Formula	Space group	Case	Method	Isotopically pure lattice thermal conductivity [W/mK]
monoclinic samarium zirconium fluoride SmZrF7	P21/c	T = 300 K	ML-r2SCAN	1.46